Values estimated by a neural network for known or invented materials (not first-principles results):

Formula  Space group  Method  Young's modulus [GPa]
Ge3SbTe4I  P6_3mc  ML-r2SCAN+rVV10  45.4
Nb3K2S6  R32  ML-r²SCAN  86